Crystal & Space group & Case & Functional & Remark & Result \\
\hline
LaGaGe & P6$_{3}$/mmc & (10-10) face & ML-r2SCAN meta-GGA & - & WF 3.13 eV \\
Fr2CdH & Cmcm & - & ML-HSE06 hybrid DFT & - & predicted band gap E$_{g}$ 0.00 eV \\
Co$_{2}$Pd$_{5}$GaSe$_{2}$ & I4/mmm & (112) face & ML-r2SCAN meta-GGA & - & surface formation energy 0.91 J m⁻² \\
MgGaAgPd & P4/mmm & - & ML-r2SCAN meta-GGA & - & ω$_{p}$ 7.84 eV \\
amorphous Zn57Mg22In21 oxide & - & - & ML-r2SCAN meta-GGA & a learned potential made the glass & DC dielectric constant 12.6 \\
TaN(110)/1L-ZrS$_{3}$ contact & - & - & ML-r²SCAN+rVV10 & - & unrelaxed W$_{sep}$ 4.91 J m⁻² \\
Mn$_{2}$ZnCuO$_{4}$ & Pmmn & (001) face & ML-r²SCAN+U & - & surface formation energy 0.68 J m⁻² \\
SrBiS$_{2}$Cl & Pnma & - & ML-r²SCAN+rVV10 & - & E$_{f}$ -1.61 eV atom⁻¹ \\
gamma-calcium orthogermanate & - & Sb atom occupying a Ge lattice site (Sb$_{Ge}$) & ML-HSE06 hybrid DFT & further charges may be stable & charge-state transition level (+1/0) referenced to the VBM 3.60 eV \\
2L-Nb$_{2}$PtS$_{6}$ & - & - & ML-r²SCAN+rVV10 & this method failed a lab check & ideal work of separation 0.352 J m⁻² \\
Fm-3m MgO(100) on P-4m2 InGaP2(001) [zincblende (100)] & - & - & ML-r²SCAN+rVV10 & this method failed a lab check & work of separation W$_{sep}$ 0.70 J m⁻² \\
amorphous Ga$_{0.11}$As$_{0.14}$Sb$_{0.12}$Se$_{0.63}$ & - & - & ML-r²SCAN+rVV10 & a learned potential made the glass & energy of formation from the elements -0.23 eV atom⁻¹ \\
amorphous Ti53Zr18Ba16Nb13 oxide & - & - & ML-r2SCAN meta-GGA & a learned potential made the glass & DC dielectric constant 23.5 \\
ordered Ba$_{0.8}$Sr$_{0.2}$Zn & P4/mmm & - & ML-r2SCAN meta-GGA & - & bulk modulus 24.0 GPa \\
La(111)/Zr-terminated CaZrO$_{3}$(010) interface & - & - & ML-r²SCAN+rVV10 with HSE06 band edges & - & electron Schottky barrier 1.01 eV \\
amorphous W$_{0.69}$B$_{0.31}$ & - & - & ML-r2SCAN meta-GGA & a learned potential made the glass; the modulus is about 15% above a fully relaxed glass's & Young's modulus 281 GPa \\
Sr3V2MoO9 & P4/mmm & - & ML-r2SCAN meta-GGA & - & shear modulus 107 GPa \\
CuTe on Ge(110) & - & - & ML-r2SCAN meta-GGA & - & interface energy 0.47 J m⁻² \\
Fm-3m Co2MnGe(100) on I-42m Cu2CdSnS4(001) & - & - & ML-r²SCAN+rVV10 with HSE06 band edges & this method failed a lab check & electron Schottky barrier 0.40 eV \\
C9H25NOPbSi2 & P-1 & (10-1) surface, from the bulk band edges & ML-HSE06 hybrid DFT & - & ionization energy 5.26 eV \\
TlBiO$_{2}$ & Pca2$_{1}$ & - & ML-HSE06 hybrid DFT & - & predicted band gap E$_{g}$ 2.46 eV \\
Hg$_{2}$SnS$_{2}$F$_{2}$ & P2$_{1}$/c & (100) face, from the bulk band edges & ML-r²SCAN+rVV10 & - & ionization energy 5.72 eV \\
Ca4GeP4 & P42/nmc & Zr on Ge's site, in the growth that favours it most & ML-r²SCAN with HSE06 band edges & further charges may be stable & ΔH$_{f}$ (E$_{F}$ = E$_{VBM}$ + E$_{g}$/2) 0.97 eV \\
PtAu$_{3}$H & P3m1 & - & ML-r2SCAN meta-GGA & - & bulk modulus 166 GPa \\